These calculated values have been blurred a little, so none is exact

crystal, space group, case, theory, remark, result
InP, F-43m, "vacancy-assisted La on In sites (with V_In) in the -3 charge state, zinc-blende", approximate r2SCAN, The r2SCAN search in 216 sites also met a path whose top is at only about 1.9 eV, long-range migration barrier (in all three dimensions) 2.43 eV
ZnTe, F-43m, "silicon migration by the interstitial mechanism, zinc-blende, charge +2", approximate r2SCAN, -, hopping barrier for long-range diffusion (in all three dimensions) 0.85 eV
LiTaO3, R3c, "interstitial Br atom [-1], rhombohedral", approximate HSE06, "In r2SCAN another form that isn't compact lies up to 0.5 eV below the one that the barrier counts from; The lowest form's or the saddle's largest moves, in the smaller cell and then in HSE06, add up to over 0.8 Å, so HSE06's value is less sure", energy barrier for diffusion (excluding formation) (in all three dimensions) 1.18 eV
ZnSe, -, "In_Zn–V_Zn complex carrying total charge -1, zinc-blende", approximate r2SCAN, -, long-range migration barrier (in all three dimensions) 1.44 eV
GeO2, -, "Br(i) [-1], rutile", approximate HSE06, -, long-range migration barrier (in all three dimensions) 0.75 eV
HfO2, -, "interstitially diffusing Cu in the +2 charge state, polar orthorhombic, unpaired electrons: 1", approximate r2SCAN, -, migration barrier (along [0 0 1]) 1.89 eV
BN, F-43m, "diffusing Fe interstitials, q = +2, zinc-blende", approximate r2SCAN, At the highest saddle the closed shell isn't the lowest electronic state, diffusion barrier (in all three dimensions) 3.47 eV
rock-salt ZrN, -, P_N bound to a nearest-neighbour N vacancy, approximate r2SCAN, -, diffusion barrier (in all three dimensions) 3.82 eV
ZnS, F-43m, "migration of interstitial Br, zinc-blende, charge +1", approximate r2SCAN, -, kinetic barrier to long-range diffusion (in all three dimensions) 0.5 eV
Al2O3, C2/m, "interstitial Sb diffusion, θ-phase, charge +5", approximate HSE06, -, activation energy for migration (along [0 1 0]) 2.47 eV
MoS2, -, "+1 state of In on interstitial sites, bulk 2H", approximate r2SCAN, "r2SCAN's barrier changed by -0.25 eV from the smaller supercell to the larger, so it may not be converged in the cell's size", migration energy (within the (0 0 1) plane) 1.89 eV
La2O3, P-3m1, "Au migration by the interstitial mechanism, hexagonal, charge -1", approximate r2SCAN, "In r2SCAN a form with the displaced host atom further from the guest, or the host further rearranged, lies up to 0.2 eV below the lowest compact form", hopping barrier for long-range diffusion (within the (0 0 1) plane) 0.94 eV